Estimated by a model fitted to DFT

According to surrogate r2SCAN+rVV10, the tetragonal strontium hydride chloride (001)/monoclinic arsenic telluride (100) interface has a work of separation of 0.2 J/m².